Machine-learning estimates, not calculations

cubic YIr2(111) on a cubic BeSe(110) substrate
functional: ML-estimated r2SCAN+rVV10
remark: this method failed a lab check: work of separation
interfacial work of separation: 1.72 J/m^2